Machine-learning estimates, not calculations

* 4H-SiC, copper-on-silicon substitution complexed with an oxygen-on-silicon substitution: ML-estimated HSE pair binding energy for (Cu_Si-O_Si) (q = -1) from Cu_Si (q = -1) + O_Si (q = 0) (energy cost of separating the pair) 1.63 eV
* HfZrO4 in Pc, #7, aluminum-on-zirconium substitution complexed with a tantalum-on-zirconium substitution, compositionally ordered alloy: ML-estimated HSE pair binding energy for (Al_Zr-Ta_Zr) (q = -5) from Al_Zr (q = -1) + Ta_Zr (q = -4) (energy cost of separating the pair) -0.23 eV
* monoclinic HfO2, calcium-on-hafnium substitution complexed with manganese in an interstitial position: surrogate HSE pair binding energy for Fermi level at the host's own trapped hole's level (energy cost of separating the pair) 0.57 eV
* alpha-quartz GeO2, selenium-on-oxygen substitution complexed with a titanium-on-germanium substitution: ML-estimated HSE pair binding energy for (Se_O-Ti_Ge) (q = +3) from Se_O (q = +2) + Ti_Ge (q = +1) (energy cost of separating the pair) 1 eV
* rutile SnO2 in P4_2/mnm, #136, indium-on-tin substitution complexed with a tellurium-on-oxygen substitution: ML-predicted HSE pair binding energy for (In_Sn-Te_O) (q = -1) from In_Sn (q = -1) + Te_O (q = 0) (energy cost of separating the pair) 0.28 eV
* zinc-blende SiGe, vanadium-on-silicon substitution complexed with a vacant germanium site, compositionally ordered alloy: ML-predicted HSE pair binding energy for (vanadium_Si-Va_Ge) (q = 0) from vanadium_Si (q = 0) + Va_Ge (q = 0) (energy cost of separating the pair) 1.25 eV
* HfSiO4 in I4_1/amd, #141, potassium-on-silicon substitution complexed with a magnesium-on-silicon substitution: ML-HSE pair binding energy for (K_Si-Mg_Si) (q = -4) from K_Si (q = -2) + Mg_Si (q = -2) (energy cost of separating the pair) -0.66 eV
* β-Ga2O3 in C2/m, #12, tin-on-gallium substitution complexed with iron in an interstitial position: ML-estimated HSE pair binding energy for (Sn_Ga-Fe_i) (q = +2) from Sn_Ga (q = +1) + Fe_i (q = +1) (energy cost of separating the pair) -0.54 eV
* rock-salt MgO, tin-on-magnesium substitution complexed with hydrogen in an interstitial position: estimated HSE pair binding energy for (Sn_Mg-H_i) (q = 0) from Sn_Mg (q = +1) + H_i (q = -1) (energy cost of separating the pair) 1.52 eV
* alpha-CaF2, copper in an interstitial position complexed with hydrogen in an interstitial position: ML-estimated HSE pair binding energy for (Cu_i-H_i) (q = 0) from Cu_i (q = +1) + H_i (q = -1) (energy cost of separating the pair) 1.31 eV
* wurtzite GaN, lanthanum-on-gallium substitution complexed with an oxygen-on-nitrogen substitution: ML-estimated HSE pair binding energy for (La_Ga-O_N) (q = +1) from La_Ga (q = 0) + O_N (q = +1) (energy cost of separating the pair) 0.56 eV
* wurtzite AlN, aluminum-on-nitrogen antisite defect complexed with manganese in an interstitial position: estimated HSE pair binding energy for (Al_N-Mn_i) (q = -2) from Al_N (q = -2) + Mn_i (q = 0) (energy cost of separating the pair) 1.38 eV
* h-BN, fluorine-on-nitrogen substitution complexed with a gallium-on-boron substitution: surrogate HSE pair binding energy for (F_N-Ga_B) (q = +1) from F_N (q = +1) + Ga_B (q = 0) (energy cost of separating the pair) 2.2 eV
* cubic CeO2, beryllium-on-cerium substitution complexed with interstitial cerium: ML-HSE pair binding energy for (Be_Ce-Ce_i) (q = +1) from Be_Ce (q = -2) + Ce_i (q = +3) (energy cost of separating the pair) 2.52 eV
* rutile TiO2 in P4_2/mnm, #136, vacant titanium site complexed with copper in an interstitial position: ML-estimated HSE pair binding energy for (Va_Ti-Cu_i) (q = -1) from Va_Ti (q = -3) + Cu_i (q = +2) (energy cost of separating the pair) 2 eV
* diamond cubic Si in Fd-3m, #227, substitutional silver complexed with a monovacancy: ML-predicted HSE pair binding energy for (Ag_Si-Va_Si) (q = -2) from Ag_Si (q = -1) + Va_Si (q = -1) (energy cost of separating the pair) 3.02 eV
* CuAu-type InGaAs2, niobium-on-indium substitution complexed with chlorine in an interstitial position, compositionally ordered alloy: ML-estimated HSE pair binding energy for (Nb_In-Cl_i) (q = -1) from Nb_In (q = 0) + Cl_i (q = -1) (energy cost of separating the pair) 0.59 eV
* zinc-blende ZnSe in F-43m, #216, nitrogen-on-selenium substitution complexed with an yttrium-on-zinc substitution: ML-estimated HSE pair binding energy for (N_Se-Y_Zn) (q = 0) from N_Se (q = -1) + Y_Zn (q = +1) (energy cost of separating the pair) 0.8 eV
* zinc-blende InP in F-43m, #216, aluminum-on-indium substitution complexed with an oxygen-on-phosphorus substitution: ML-predicted HSE pair binding energy for (Al_In-O_P) (q = -1) from Al_In (q = 0) + O_P (q = 0) + e⁻ (energy cost of separating the pair) 0.25 eV
* ZrSiO4 in I4_1/amd, #141, vacant silicon site complexed with a vacant silicon site: surrogate HSE pair binding energy for (Va_Si-Va_Si) (q = -2) from Va_Si (q = -1) + Va_Si (q = -1) (energy cost of separating the pair) 0.88 eV
* monoclinic ZrO2 in P2_1/c, #14, barium-on-zirconium substitution complexed with a silicon-on-zirconium substitution: ML-HSE pair binding energy for (Ba_Zr-Si_Zr) (q = -2) from Ba_Zr (q = -2) + Si_Zr (q = 0) (energy cost of separating the pair) 1.19 eV
* A-type La2O3, selenium-on-oxygen substitution complexed with a silicon-on-lanthanum substitution: ML-HSE pair binding energy for Fermi energy at the conduction band edge (energy cost of separating the pair) 1.07 eV
* alpha-Al2O3, lithium-on-aluminum substitution complexed with a silicon-on-aluminum substitution: ML-HSE pair binding energy for (Li_Al-Si_Al) (q = -1) from Li_Al (q = -2) + Si_Al (q = +1) (energy cost of separating the pair) 1.14 eV
* zinc-blende ZnTe, tungsten-on-zinc substitution complexed with hydrogen in an interstitial position: surrogate HSE pair binding energy for neutral defects (energy cost of separating the pair) 1.72 eV